Estimates for ideal, clean interfaces

Rh(111) in contact with ζ-Fe2N-type Mo2C(111)
functional: surrogate r2SCAN+rVV10
remark: this method has passed no lab check, and failed one on pairs that react
work of separation: 4.14 J/m²

In(001) on top of Hf3AlN(001)
functional: surrogate r2SCAN+rVV10
work of separation: 2.19 J/m²

F-43m InP(111)B on R-3c AlF3(0001)
functional: surrogate r2SCAN+rVV10
work of separation: 0.44 J/m²

SrNbO3(010) on top of Dy(10-10)
functional: surrogate r2SCAN+rVV10
work of separation: 2.7 J/m²

Ga(010) on MgB-ended MgB2(10−14) (aluminium diboride structure)
functional: surrogate r2SCAN+rVV10
remark: this method has passed no lab check, and failed one on pairs that react
work of separation: 2.05 J/m²

Mo2C(101) on top of LiCl(100)
functional: surrogate r2SCAN+rVV10
remark: this method failed a lab check: work of separation
work of separation: 0.89 J/m²

V5Si3(101) on top of Nb2Se(100)
functional: surrogate r2SCAN+rVV10
work of separation: 2.85 J/m²

Fm-3m Cu(111) on Fd-3m MgCu2(111)
functional: surrogate r2SCAN+rVV10
work of separation: 3.41 J/m²

Pnma Ir2Si(001) on Fm-3m ScS(100)
functional: surrogate r2SCAN+rVV10
work of separation: 2.36 J/m²

Cmcm NiB(010) on P-6m2 WC(10-11)
functional: surrogate r2SCAN+rVV10
work of separation: 3.78 J/m²

NdPO4(001) on top of cubic HfO2(111)
functional: surrogate r2SCAN+rVV10
work of separation: 1.31 J/m²

Pnma Pd3B(001) on P4/mmm CoPt(001)
functional: surrogate r2SCAN+rVV10
work of separation: 3.48 J/m²